Machine-learning estimates, not calculations

P63/mmc Ti(0001) on Im-3m Na(110) / ML-estimated r²SCAN+rVV10 / work of separation: 1.34 J/m²
Rh (001)–TaB (101) (CrB structure) interface / ML-estimated r²SCAN+rVV10 (remark: this method has passed no lab check, and failed one on pairs that react) / work of separation: 5.21 J/m²
cubic HfW₂ (100) deposited on A15 Nb₃Te (100) / ML-estimated r²SCAN+rVV10 / work of separation: 5.6 J/m²
hexagonal Ti₂InN (0001) deposited on perovskite SrBiO₃ (011) / ML-estimated r²SCAN+rVV10 (remark: this method failed a lab check: work of separation) / work of separation: 4.59 J/m²
hexagonal YGa₂ (0001) deposited on MAX-phase Zr₂InN (0001) / ML-estimated r²SCAN+rVV10 / work of separation: 3.26 J/m²
tetragonal Nb₃Si (100) deposited on ZrSi2-type HfGe₂ (010) / ML-estimated r²SCAN+rVV10 / work of separation: 3.65 J/m²
hexagonal LaCu₂ (0001) deposited on paraelectric BaAl₂O₄ (0001) / ML-estimated r²SCAN+rVV10 (remark: this method failed a lab check: work of separation) / work of separation: 1.61 J/m²
tetragonal Zr₃GeO₈ (001) deposited on cubic CaO (100) / ML-estimated r²SCAN+rVV10 / work of separation: 1.09 J/m²
P6/mmm YGa2(11-20) on Fm-3m Pt(111) / ML-estimated r²SCAN+rVV10 / work of separation: 4.24 J/m²
bcc Nb (100) deposited on trigonal TiSe₂ (0001) / ML-estimated r²SCAN+rVV10 / work of separation: 2.47 J/m²
P21/m NbSe3(001) on Pnma Sr3GeO(001) / ML-estimated r²SCAN+rVV10 (remark: this method failed a lab check: work of separation) / work of separation: 1.47 J/m²
fcc Al (110) deposited on orthorhombic SrSnO₃ (001) / ML-estimated r²SCAN+rVV10 (remark: this method failed a lab check: work of separation) / work of separation: 2.37 J/m²
cubic NiAl (110) deposited on tetragonal TaO₂ (110) / ML-estimated r²SCAN+rVV10 / work of separation: 1.57 J/m²
P21/m Ir4Si5(001) on Cmc21 MoP2(010) / ML-estimated r²SCAN+rVV10 / work of separation: 2.3 J/m²
I4/mcm CuAl2(110) on Pm-3m BaZrO3(110) / ML-estimated r²SCAN+rVV10 (remark: this method failed a lab check: work of separation) / work of separation: 1.58 J/m²
Pm-3m LaSn3(111) on F-43m AlP(111)A / ML-estimated r²SCAN+rVV10 (remark: this method failed a lab check: work of separation) / work of separation: 1.38 J/m²
I4/mcm Co2B(110) on Cmcm ScSi(010) / ML-estimated r²SCAN+rVV10 / work of separation: 3.99 J/m²
rhombohedral BaTiO₃ (112̄0) deposited on perovskite GdScO₃ (001) / ML-estimated r²SCAN+rVV10 / work of separation: 2.84 J/m²
Pnma GeSe(100) on R3m RbIO3(11-20) / ML-estimated r²SCAN+rVV10 / work of separation: 0.32 J/m²
cubic CoGa (110) deposited on cubic Ba₂MgWO₆ (111) / ML-estimated r²SCAN+rVV10 (remark: this method failed a lab check: work of separation) / work of separation: 0.8 J/m²
monoclinic Ta₆S (101̄) deposited on bcc V (110) / ML-estimated r²SCAN+rVV10 / work of separation: 4.36 J/m²
Y (0001)–B-terminated MgB₂ (101̄4) (aluminium diboride structure) interface / ML-estimated r²SCAN+rVV10 (remark: this method has passed no lab check, and failed one on pairs that react) / work of separation: 2.87 J/m²
hexagonal Tc (101̄0) deposited on orthorhombic Sr₃Sn₂O₇ (100) / ML-estimated r²SCAN+rVV10 (remark: this method failed a lab check: work of separation) / work of separation: 1.3 J/m²
monoclinic NbSb₂ (101̄) deposited on D022 NbGa₃ (001) / ML-estimated r²SCAN+rVV10 / work of separation: 1.75 J/m²
rutile IrO₂ (100) deposited on cubic YIr₂ (110) / ML-estimated r²SCAN+rVV10 / work of separation: 4.03 J/m²
L10 NbIr (100) deposited on cubic GaAs (111)B / ML-estimated r²SCAN+rVV10 (remark: this method failed a lab check: work of separation) / work of separation: 3.19 J/m²
hexagonal Ti₂InN (0001) deposited on hexagonal WC (101̄1) / ML-estimated r²SCAN+rVV10 / work of separation: 5.15 J/m²
hexagonal WC (101̄0) deposited on hexagonal Pt₂B (0001) / ML-estimated r²SCAN+rVV10 / work of separation: 3.91 J/m²
NaTl-type LiGa (111) deposited on cubic KCl (100) / ML-estimated r²SCAN+rVV10 (remark: this method failed a lab check: work of separation) / work of separation: 0.28 J/m²
Pm-3m NiAl(110) on Pbam Bi2Al4O9(100) / ML-estimated r²SCAN+rVV10 (remark: this method failed a lab check: work of separation) / work of separation: 0.34 J/m²
rhombohedral AlF₃ (0001) deposited on cubic Rb₂S (111) / ML-estimated r²SCAN+rVV10 / work of separation: 0.38 J/m²
cubic HoTe (100) deposited on tetragonal TlSe (211) / ML-estimated r²SCAN+rVV10 (remark: this method failed a lab check: work of separation) / work of separation: 0.97 J/m²